Estimated by a model fitted to DFT

Crystal & Theory & Work of separation [J/m²] \\
\hline
Pd2B(110) [Pnnm] grown on Fe(110) [Im-3m] & ML-predicted r2SCAN+rVV10 & 3.41 \\